Estimated by a model fitted to DFT

compound	theory	remark	work of separation [J/m²]
MoTe2 (0001) [P63/mmc]/ThSiO4 (100) [I41/amd] interface	surrogate r2SCAN+rVV10	-	0.4
I4/mmm TaNi2(110) on P63/mmc Co(0001)	surrogate r2SCAN+rVV10	-	4.6
CrSb (0001) [P63/mmc]/Ag (100) [Fm-3m] interface	surrogate r2SCAN+rVV10	-	1.5
Ta2C (01-11) [P-3m1]/YPt3 (111) [Pm-3m] interface	surrogate r2SCAN+rVV10	-	3.6
NiFe2O4 (100) [Imma] [spinel (110)]/GaAs (110) [F-43m] interface	surrogate r2SCAN+rVV10	-	1.5
Pd (110) [Fm-3m]/LaBi (100) [Fm-3m] interface	surrogate r2SCAN+rVV10	-	2.6
Hf2S (10-12) [P63/mmc]/NiSi2 (111) [Fm-3m] interface	surrogate r2SCAN+rVV10	-	3.3
LaRu2 (100) [Fd-3m]/Ni (100) [Fm-3m] interface	surrogate r2SCAN+rVV10	-	3.8
Zr (0001) [P63/mmc]/Ag2F (10-10) [P-3m1] interface	surrogate r2SCAN+rVV10	-	4
BaNbO3 (111) [Pm-3m]/Pb (100) [Fm-3m] interface	surrogate r2SCAN+rVV10	-	1.6
P63/mmc Co(0001) on R-3m KLaO2(10-14)	surrogate r2SCAN+rVV10	this method failed a lab check: work of separation	0.7
Be (10-10) [P63/mmc]/BaPd (010) [Cmcm] interface	surrogate r2SCAN+rVV10	-	1.4
LaRh (111) [Cmcm]/Cu2SnTe3 (010) [Imm2] interface	surrogate r2SCAN+rVV10	-	1.8
Ti (0001)/VC (001) stack	surrogate r2SCAN+rVV10	this method has passed no lab check, and failed one on pairs that react	4.5
Pm-3n Mo3Ga(111) on Fm-3m Ag(110)	surrogate r2SCAN+rVV10	-	2.9
Nb3Sn (111) [Pm-3n]/Sr (0001) [P63/mmc] interface	surrogate r2SCAN+rVV10	-	1.9